Surrogate-model predictions

Q: What does ML-estimated HSE06 give for C on the Cu sublattice directly beside the As-on-Cu substitution in cuprite Cu2O?
A: The neutral complex dissociation energy is 0.78 eV.

Task: estimate the ML-predicted HSE06 result for an extra Fe atom between lattice sites immediately neighbouring one O atom in an interstitial position in α-quartz SiO2 (P3221).
Answer: binding energy for all-neutral constituents 3.37 eV

Q: What does ML-predicted HSE06 give for a complex of Ag at a Si site and a Hf_Si substitution in zircon-type ZrSiO4?
A: The binding energy (positive if they attract) (Ag_Si(0) + Hf_Si(0) → Ag_Si–Hf_Si(0)) is 0.25 eV.

Q: What does estimated HSE06 give for Cl on O's site next to Li on Zr's site in monoclinic ZrO2 (P21/c)?
A: The energy released by the reaction Cl_O(+1) + Li_Zr(-1) → Cl_O–Li_Zr(0) is 2.04 eV.

Task: estimate the ML-estimated HSE06 result for the H_i-Ni_i complex in sinoite (Si2N2O).
Answer: neutral binding energy 1.06 eV

Q: What does surrogate HSE06 give for a Se atom occupying an O site paired with W at a Ge site in rutile GeO2 (P42/mnm)?
A: The fixed-charge binding energy (q = +1) is 0.2 eV.

Task: estimate the ML-predicted HSE06 result for oxygen at a nitrogen site paired with an extra, interstitial nickel atom in hexagonal BN.
Answer: fixed-charge binding energy (q = 0) 1.71 eV

Q: What does surrogate HSE06 give for Ca occupying one Y site with one Ga atom in place of a host O atom as its nearest neighbour in bixbyite Y2O3?
A: The binding energy for all-neutral constituents is 3.26 eV.

Task: estimate the surrogate HSE06 result for a complex of a Be interstitial and a Li_i interstitial in hexagonal GaN.
Answer: binding energy for Be_i(+2) + Li_i(+1) → Be_i–Li_i(+3) -0.76 eV

Task: estimate the ML-estimated HSE06 result for a N_i interstitial beside strontium at a tin site in litharge-type SnO.
Answer: complex binding energy for total charge +1 0.28 eV

Task: estimate the estimated HSE06 result for a complex of substitutional Si and the vanadium interstitial in C (Fd-3m).
Answer: binding energy (positive if they attract) (Si_C(0) + vanadium_i(0) → Si_C–vanadium_i(0)) 0.7 eV

Task: estimate the ML-HSE06 result for a complex of lanthanum in place of one zirconium atom and a scandium atom occupying a zirconium site in Hf0.5Zr0.5O2 in hafnia's polar orthorhombic form, with Hf and Zr in alternate (001) planes.
Answer: binding energy, neutral complex from neutral partners 0.99 eV

Task: estimate the ML-estimated HSE06 result for the V_Sn-Mn_i pair in rutile SnO2.
Answer: E_B (neutral) 6.16 eV

Task: estimate the surrogate HSE06 result for B at a Si site next to substitutional Pt on the Si sublattice in 4H-SiC.
Answer: binding energy (positive if they attract) (B_Si(-1) + Pt_Si(-2) → B_Si–Pt_Si(-3)) -0.67 eV

Task: estimate the ML-predicted HSE06 result for the 1NN complex of the P-on-Hf substitution with interstitial Co in monoclinic HfO2.
Answer: pair binding energy at total charge +3 0.38 eV

Task: estimate the ML-predicted HSE06 result for strontium replacing a magnesium atom next to a copper atom at an interstitial site in rock-salt MgO.
Answer: equilibrium binding energy at the conduction band's bottom 0.47 eV